Learned estimates of DFT results for materials that may not exist (not simulated directly):

Calculations on rhombohedral Sr3P2O8(0001) on a trigonal zirconium diselenide (0001) substrate with ML-r2SCAN+rVV10 (remark: this method failed a lab check) yield an ideal work of separation of 0.3 J m-2. With ML-r2SCAN+rVV10, we obtain for P63/mmc RhTe(10-10) on P-3m1 Sm2O2Se(01-11) (remark: this method failed a lab check) an ideal work of separation of 0.4 J m-2. Calculations on rhombohedral NaErS2(10-14) on a tetragonal AlInAs2(100) [zincblende (110)] substrate with ML-r2SCAN+rVV10 (remark: this method failed a lab check) yield an ideal work of separation of 0.7 J m-2. With ML-r2SCAN+rVV10, we obtain for trigonal Mg4Ta2O9(0001) on a NaCl-type terbium nitride (100) substrate, fit 2 (remark: this method failed a lab check) an ideal work of separation of 1.3 J m-2. Calculations on rhombohedral Ca2PI(0001) on a cubic zinc sulfide (110) substrate with ML-r2SCAN+rVV10 (remark: this method failed a lab check) yield an ideal work of separation of 0.1 J m-2. Calculations on P4/mmm NbRu(110) on Pm-3m CsAu(110) with ML-r2SCAN+rVV10 (remark: this method failed a lab check) yield an ideal work of separation of 1.6 J m-2. Calculations on cubic zinc telluride (110) on a cubic ScNiSb(100) substrate with ML-r2SCAN+rVV10 (remark: this method failed a lab check) yield an ideal work of separation of 1.3 J m-2. With ML-r2SCAN+rVV10, we obtain for tetragonal lead titanate (100) on a wurtzite-derived Zn2PN3(100) substrate, fit 2 (remark: this method failed a lab check) an ideal work of separation of 2.2 J m-2. Calculations on cubic potassium chloride (110) on a titanium dioxide (110) (P4_2/mnm) substrate, fit 2 with ML-r2SCAN+rVV10 (remark: this method failed a lab check) yield an ideal work of separation of 0.4 J m-2. With ML-r2SCAN+rVV10, we obtain for hexagonal Mo2GaC(0001) on a rhombohedral RbHoSe2(10-14) substrate (remark: this method failed a lab check) an ideal work of separation of 1.5 J m-2. With ML-r2SCAN+rVV10, we obtain for orthorhombic copper diselenide (101) on a monoclinic hexaindium heptasulfide (001) substrate (remark: this method failed a lab check) an ideal work of separation of 0.5 J m-2. With ML-r2SCAN+rVV10, we obtain for tetragonal Sr3Ti2O7(001) on a trigonal BaMg2As2(0001) substrate (remark: this method failed a lab check) an ideal work of separation of 1.1 J m-2. Calculations on R3m MoS2(0001) on F-43m InP(110) with ML-r2SCAN+rVV10 (remark: this method failed a lab check) yield an ideal work of separation of 0.3 J m-2. With ML-r2SCAN+rVV10, we obtain for trigonal tin disulfide (0001) on a monoclinic tantalum oxynitride (100) substrate (remark: this method failed a lab check) an ideal work of separation of 0.3 J m-2. With ML-r2SCAN+rVV10, we obtain for trigonal silica(01-11) on a rhombohedral RbSmO2(0001) substrate (remark: this method failed a lab check) an ideal work of separation of 0.3 J m-2. With ML-r2SCAN+rVV10, we obtain for trigonal hafnium disulfide (0001) on a monoclinic zirconium triselenide (001) substrate (remark: this method failed a lab check) an ideal work of separation of 0.3 J m-2. Calculations on tetragonal AlInAs2(001) [zincblende (100)] on a chalcopyrite silver aluminum telluride (101) substrate with ML-r2SCAN+rVV10 (remark: this method failed a lab check) yield an ideal work of separation of 0.6 J m-2. With ML-r2SCAN+rVV10, we obtain for tetragonal germanium dioxide (110) on a tetragonal dimolybdenum nitride (001) substrate, fit 2 (remark: this method failed a lab check) an ideal work of separation of 2.0 J m-2. Calculations on cubic platinum diphosphide (100) on a cubic titanium nickel tin (110) substrate with ML-r2SCAN+rVV10 (remark: this method failed a lab check) yield an ideal work of separation of 3.0 J m-2. With ML-r2SCAN+rVV10, we obtain for body-centered cubic lithium(100) on a chalcopyrite silver aluminum telluride (101) substrate (remark: this method failed a lab check) an ideal work of separation of 1.2 J m-2. With ML-r2SCAN+rVV10, we obtain for I4/mmm TiAl3(001) on I4/m Nb5Te4(110) (remark: this method failed a lab check) an ideal work of separation of 1.7 J m-2. Calculations on P63/mmc Mg(0001) on R-3c Al2O3(0001), fit 2 with ML-r2SCAN+rVV10 (remark: this method failed a lab check) yield an ideal work of separation of 1.2 J m-2. With ML-r2SCAN+rVV10, we obtain for tetragonal tin dioxide (110) on a trigonal magnesium iodide (0001) substrate (remark: this method failed a lab check) an ideal work of separation of 0.3 J m-2. Calculations on cubic rubidium sulfide (110) on a cubic silicon(100) substrate with ML-r2SCAN+rVV10 (remark: this method failed a lab check) yield an ideal work of separation of 1.0 J m-2.